Q: What does ML-r²SCAN+rVV10 give for SnLa<sub>8</sub>P<sub>3</sub>Se<sub>4</sub> (space group R-3m)?
A: The ε<sub>2</sub> at 1.5 eV excluding the intraband (Drude) term is 3.42.

Q: What does ML-r²SCAN give for Cu<sub>6</sub>Ca<sub>2</sub>Si<sub>3</sub> (space group Fmm2)?
A: The ε<sub>2</sub> at 1.5 eV excluding the intraband (Drude) term is 21.8.

Task: estimate the ML-r²SCAN result for AlRu<sub>2</sub>Sc (space group Fm-3m).
Answer: ε<sub>2</sub> at 1.5 eV excluding the intraband (Drude) term 9.1

Q: What does ML-r²SCAN give for Pd<sub>5</sub>YMgGe<sub>2</sub> (space group P4/mmm)?
A: The ε<sub>2</sub> at 1.5 eV excluding the intraband (Drude) term is 28.4.

Task: estimate the ML-r²SCAN result for Mo<sub>3</sub>Mn<sub>2</sub>Ti<sub>2</sub>C<sub>6</sub> (space group I-4m2).
Answer: ε<sub>2</sub> at 1.5 eV excluding the intraband (Drude) term 28.2

Q: What does ML-r²SCAN give for YBi9Au2 (space group P4/mmm)?
A: The ε<sub>2</sub> at 1.5 eV excluding the intraband (Drude) term is 39.1.

Task: estimate the ML-r²SCAN result for ZnPd<sub>4</sub>Ba<sub>2</sub>As<sub>3</sub> (space group P-4m2).
Answer: ε<sub>2</sub> at 1.5 eV excluding the intraband (Drude) term 15.9

Q: What does ML-r²SCAN give for Mg<sub>2</sub>Au<sub>7</sub> (space group P-3m1)?
A: The ε<sub>2</sub> at 1.5 eV excluding the intraband (Drude) term is 8.0.

Q: What does ML-r²SCAN give for Cd<sub>5</sub>Al (space group C2/m)?
A: The ε<sub>2</sub> at 1.5 eV excluding the intraband (Drude) term is 29.2.

Q: What does ML-r²SCAN give for GaAu<sub>4</sub>Sr<sub>2</sub>Ge<sub>3</sub> (space group P-4m2)?
A: The ε<sub>2</sub> at 1.5 eV excluding the intraband (Drude) term is 16.7.

Task: estimate the ML-r²SCAN result for La6Pd5 (space group Immm).
Answer: ε<sub>2</sub> at 1.5 eV excluding the intraband (Drude) term 17.6

Q: What does ML-r²SCAN give for AlGa<sub>4</sub>Mg<sub>2</sub> (space group Cmmm)?
A: The ε<sub>2</sub> at 1.5 eV excluding the intraband (Drude) term is 42.4.

Q: What does ML-r²SCAN give for Ga<sub>2</sub>Au<sub>2</sub>ScY (space group P-3m1)?
A: The ε<sub>2</sub> at 1.5 eV excluding the intraband (Drude) term is 20.7.

Q: What does ML-r²SCAN give for In<sub>7</sub>La (space group Fm-3m)?
A: The ε<sub>2</sub> at 1.5 eV excluding the intraband (Drude) term is 34.3.

Q: What does ML-r²SCAN give for Zn<sub>3</sub>Sn<sub>2</sub>Sr<sub>2</sub> (space group P-62m)?
A: The ε<sub>2</sub> at 1.5 eV excluding the intraband (Drude) term is 18.0.

Q: What does ML-r²SCAN+rVV10 give for In<sub>2</sub>Ge<sub>2</sub>Te<sub>5</sub>P<sub>2</sub> (space group R3m)?
A: The ε<sub>2</sub> at 1.5 eV excluding the intraband (Drude) term is 18.8.

Task: estimate the ML-r²SCAN result for NV<sub>2</sub>GaC<sub>2</sub> (space group P6<sub>3</sub>/mmc).
Answer: ε<sub>2</sub> at 1.5 eV excluding the intraband (Drude) term 20.5

Task: estimate the ML-r²SCAN result for Ge<sub>4</sub>RuAg<sub>3</sub> (space group Fmm2).
Answer: ε<sub>2</sub> at 1.5 eV excluding the intraband (Drude) term 32.5

Q: What does ML-r²SCAN give for BiSnCu<sub>5</sub> (space group P4/mmm)?
A: The ε<sub>2</sub> at 1.5 eV excluding the intraband (Drude) term is 14.2.

Task: estimate the ML-r²SCAN result for Pb2ScMgO (space group P4/mmm).
Answer: ε<sub>2</sub> at 1.5 eV excluding the intraband (Drude) term 18.3

Q: What does ML-r²SCAN give for Au<sub>7</sub>Cu<sub>5</sub>Mg (space group Imm2)?
A: The ε<sub>2</sub> at 1.5 eV excluding the intraband (Drude) term is 12.5.

Task: estimate the ML-r²SCAN result for Cu<sub>3</sub>GeSe<sub>3</sub>S (space group Cm).
Answer: ε<sub>2</sub> at 1.5 eV excluding the intraband (Drude) term 2.46

Q: What does ML-r²SCAN give for YMnCrSi (space group F-43m)?
A: The ε<sub>2</sub> at 1.5 eV excluding the intraband (Drude) term is 19.4.

Task: estimate the ML-r²SCAN result for Ag<sub>8</sub>CaLi<sub>14</sub>Sr<sub>7</sub>Na<sub>2</sub> (space group F-43m).
Answer: ε<sub>2</sub> at 1.5 eV excluding the intraband (Drude) term 7.0

Task: estimate the ML-r²SCAN result for PdMgSrSi<sub>2</sub> (space group I-4m2).
Answer: ε<sub>2</sub> at 1.5 eV excluding the intraband (Drude) term 10.0

Task: estimate the ML-r²SCAN result for Zr4Al (space group I4/m).
Answer: ε<sub>2</sub> at 1.5 eV excluding the intraband (Drude) term 29.5

Q: What does ML-r²SCAN give for Ta<sub>5</sub>La<sub>6</sub>C<sub>2</sub>N<sub>7</sub>O<sub>3</sub> (space group C2/m)?
A: The ε<sub>2</sub> at 1.5 eV excluding the intraband (Drude) term is 11.9.

Task: estimate the ML-r²SCAN result for La2Co2S (space group P4bm).
Answer: ε<sub>2</sub> at 1.5 eV excluding the intraband (Drude) term 20.8

Q: What does ML-r²SCAN give for GaAl<sub>8</sub>Au<sub>4</sub>La (space group I4/mmm)?
A: The ε<sub>2</sub> at 1.5 eV excluding the intraband (Drude) term is 12.0.

Q: What does ML-r²SCAN give for Al<sub>12</sub>Pd<sub>7</sub> (space group Cm)?
A: The ε<sub>2</sub> at 1.5 eV excluding the intraband (Drude) term is 22.9.

Q: What does ML-r²SCAN give for Au<sub>2</sub>Sr<sub>3</sub>Ge<sub>2</sub> (space group C2/m)?
A: The ε<sub>2</sub> at 1.5 eV excluding the intraband (Drude) term is 11.9.

Task: estimate the ML-r²SCAN result for PdNi<sub>3</sub>Ca<sub>2</sub>P<sub>4</sub> (space group P-4m2).
Answer: ε<sub>2</sub> at 1.5 eV excluding the intraband (Drude) term 18.3